CdGa4As4Se [R3m, #160], C at the As position by ML-DD-RSH-CAM (remark: further charges may be stable) -> (0/-) acceptor level above the valence band 0.0 eV
Ba2Os3O8 (110) [C2/m, #12] by ML-DFT-r2SCAN -> VBM depth below vacuum 3.1 eV
crystalline Nb3Au on amorphous Al2O3 by ML-DFT-r2SCAN (remark: a learned potential made the glass) -> unrelaxed W_sep 2.7 J/m2
Al(001)/orthorhombic perovskite-type CaTiO3(001) interface by ML-r2SCAN+rVV10 with HSE06 band edges -> n-SBH 0.0 eV
melt-quenched amorphous PMgOxNy (P:Mg = 88:12, O:N = 78:22) by ML-DFT-r2SCAN (remark: a learned potential made the glass) -> static dielectric constant 5.5
monolayer PtSe2 in contact with VSe2 by ML-r2SCAN+rVV10 -> unrelaxed work of adhesion 0.3 J/m2
melt-quenched amorphous Nb0.33As0.32Se0.35 by ML-DFT-r2SCAN (remark: a learned potential made the glass) -> static dielectric constant 18
La2AgC (001) [Cmcm, #63] by ML-DFT-r2SCAN -> work function Φ 2.7 eV
melt-quenched amorphous PZrBOxNy (P:Zr:B = 79:13:8, O:N = 73:27) by ML-r2SCAN+rVV10 (remark: a learned potential made the glass) -> elastic modulus 86 GPa
SrInAsTe [Cmc21, #36] by ML-DFT-r2SCAN (remark: without LO-TO splitting) -> highest phonon wavenumber at q = 0 (without LO–TO splitting) 208 1/cm
Ba6Al5InGa2F [Cm, #8] by ML-DFT-r2SCAN -> formation energy -0.7 eV per atom
KMnBi5S9 [P-1, #2] by ML-r2SCAN+rVV10 -> static dielectric constant κ 56